* Al1 Be1 La3 S7 (P6$_3$), V$_{\mathrm{S}}$: ML-r²SCAN with HSE06 band edges (remark: further charges may be stable) ε(0/+) − E$_v$ 2.73 eV
* Ge1 Te4 Ti1 (Cmc2$_1$), Ge$_{\mathrm{i}}$: ML-hybrid DFT (HSE06) (remark: further charges may be stable) ε(0/+) − E$_v$ 0.48 eV
* Na2 S1 (Fm$\bar{3}$m), Hf$_{\mathrm{Na}}$: ML-hybrid DFT (HSE06) (remark: further charges may be stable) ε(0/+) − E$_v$ 3.36 eV
* Ba2 Cd1 Sb2 (Ibam), Pr$_{\mathrm{Cd}}$: ML-hybrid DFT (HSE06) (remark: further charges may be stable; 4f levels left out) ε(0/+) − E$_v$ 0.90 eV
* Er2HfSe5 (Pnma), F on Se's site: ML-hybrid DFT (HSE06) (remark: further charges may be stable; 4f levels left out) ε(0/+) − E$_v$ 1.64 eV
* Sr2(NO3)(OH)3 (P-62m), interstitial Cu: ML-r²SCAN with HSE06 band edges (remark: further charges may be stable) ε(0/+) − E$_v$ 3.24 eV
* As1 Na1 Zn1 (P4/nmm), V$_{\mathrm{As}}$: ML-hybrid DFT (HSE06) (remark: further charges may be stable) ε(0/+) − E$_v$ 0.94 eV
* Cd1 Se1 Te4 Zn4 (Imm2), Al$_{\mathrm{Zn}}$: ML-DD-RSH-CAM (remark: further charges may be stable) ε(0/+) − E$_v$ 2.38 eV
* Mg1 O3 Ti1 (R$\bar{3}$), Ni$_{\mathrm{Ti}}$: ML-hybrid DFT (HSE06) (remark: further charges may be stable) ε(0/+) − E$_v$ 0.61 eV
* Bi1 Cu1 O2 (P2$_1$/m), Mg$_{\mathrm{Cu}}$: ML-hybrid DFT (HSE06) (remark: further charges may be stable) ε(0/+) − E$_v$ 1.82 eV
* SnSeO3 (P21/m), interstitial Sn: ML-hybrid DFT (HSE06) (remark: further charges may be stable) ε(0/+) − E$_v$ 2.05 eV
* Se4 Zn2 Zr1 (Imma), Zr$_{\mathrm{Zn}}$: ML-r²SCAN with HSE06 band edges (remark: further charges may be stable) ε(0/+) − E$_v$ 0.85 eV
* As2 B1 Gd1 O6 Ra6 (Cc), V$_{\mathrm{As}}$: ML-r²SCAN with HSE06 band edges (remark: further charges may be stable) ε(0/+) − E$_v$ 1.79 eV
* BaIn2Se4 (Fddd), Ge on In's site: ML-hybrid DFT (HSE06) (remark: further charges may be stable) ε(0/+) − E$_v$ 2.00 eV
* Si1 Sr2 (Pnma), Li$_{\mathrm{Sr}}$: ML-r²SCAN with HSE06 band edges (remark: further charges may be stable) ε(0/+) − E$_v$ 0.01 eV
* O2 Sn1 (Pbcn), H$_{\mathrm{i}}$: ML-r²SCAN with HSE06 band edges (remark: further charges may be stable) ε(0/+) − E$_v$ 3.11 eV